Estimates, from a fitted model

# ML-estimated band gap [electronvolts]; ML-estimated volume per atom [Å³]; ML-estimated enthalpy of formation [eV/atom]; ML-estimated highest Raman-active frequency [cm⁻¹]
Ge0.4Te0.2Pb0.8Se0.6 0.49, 28.2, -0.31, 203
Cs2TlCrF6 3.83, 19.39, -2.84, 525
KP0.84Sb0.16 1.33, 30.0, -0.51, 418
Rb2KEuBr6 2.48, 39.0, -2.03, 186
Gd3MoO6Cl3 3.12, 15.38, -3.00, 784
Ba2AgSi2.4Ge0.6 0.19, 26.6, -0.52, 407
CrBr2.95Cl0.05O9 (space group P63) 2.64, 15.83, -0.32, 993
Gd2Ho3N5 1.41, 14.80, -1.89, 448
CrAl0.05Bi0.95Se3 0.48, 23.5, -0.53, 266
PbMg6Se10 1.75, 23.8, -1.03, 297
Al2AgS3Br 3.40, 23.5, -1.13, 511
NaTaBr6 2.46, 31.1, -1.25, 250
LiSr3Nb0.5Ta0.5O6 4.18, 14.05, -3.08, 792
ordered Cs0.5Rb0.5AsSe4 1.89, 31.4, -0.50, 314
NbAgTe2O7 3.09, 14.36, -1.56, 894
Te0.8S0.2 0.67, 31.2, 0.00, 248
InP0.9Si0.1 1.31, 24.9, -0.32, 410
Pb0.1Cu0.3Ca0.3Ba0.3SO4 3.09, 13.27, -2.05, 1282
CsCd4(BS3)3 2.81, 23.1, -0.75, 910
Ba2GdAsO6 4.63, 14.75, -2.96, 762
Ba2ScCoS5 1.27, 23.7, -1.84, 401
Sn0.93Cd0.07O2 3.82, 11.92, -1.95, 784
MnBr1.3Cl0.7 4.93, 26.0, -1.36, 260
TaCd2As3 0.75, 24.4, -0.23, 268
Cs2AgBi0.28Sb0.72Br6 2.14, 35.9, -1.23, 189
Cu2.07Zn1.06Ge0.86Sn0.003Si0.097Se4 1.44, 21.7, -0.45, 339
Na3La5ZnO10 4.52, 15.19, -3.05, 590
BaMg6Ga6Se16 2.68, 24.6, -1.16, 351
Ba2MnBiN6 0.92, 16.53, -0.27, 1165
Hf0.97Cu0.03O2 5.17, 11.33, -3.84, 768
TlCd3As2I3 1.78, 31.5, -0.43, 214
Cd0.3Zn0.7Se 2.29, 24.2, -0.81, 224